Values estimated by a neural network for possibly hypothetical materials:

[ML-HSE06 with spin-orbit coupling where it matters, over all directions] tetragonal ordered CdTe₀.₂Se₀.₈ (space group I4̄, No. 82): conduction-band effective mass = 0.109 m₀